compound, symmetry, theory, elastic shear modulus [GPa]
Li2MgSiTe4, Pc, ML-DFT-r2SCAN, 10.9
Al6ONi, "Cmmm, orthorhombic", ML-DFT-r2SCAN, 55
TiGa8Cu2SiPd3, "C2/c, monoclinic", ML-DFT-r2SCAN, 43.2
TiRh2Ga2, "P-3m1, trigonal", ML-DFT-r2SCAN, 44.7